Approximate values: calculated results with some random noise added.

Approximate DFT-r2SCAN segregation energy per defect for a Σ17(223) copper grain boundary with silicon atoms occupying interstices 1 and 2: -0.08 eV.
In the approximate LDA (VASP, on a learned potential's structure, mesh ang: 32) description of the second configuration of the Cu Σ19(331) GB with interstitial O at site 1, the segregation energy per defect is about -1.13 eV.
The approximate DFT-HSE06 number for the segregation energy (from the interior of In0.5Ga0.5As) of the B-for-Ga or B-for-In substitution at the heterointerface of In0.5Ga0.5As on (001)-oriented InP (areal density 1.43 × 10¹⁴ cm⁻²) is 0.0 eV.
Evaluating the migration barrier (along [0 0 1]) for O-vacancy-assisted migration of O-site N in α-quartz silica (P3221, no. 154, singly negative) (remark: At the highest saddle the closed shell isn't the lowest electronic state) with approximate DFT-HSE06 gives about 5.01 eV.
Method: approximate DFT-HSE06; property: binding energy (positive if they attract) (Si_Ga(+1) + Sn_In(+1) → Si_Ga–Sn_In(+2)); structure: a nearest-neighbor Si_Ga–Sn_In pair in CuAu-I ordered As2GaIn (P-4m2, no. 115, ordered alloy); value: -0.21 eV.
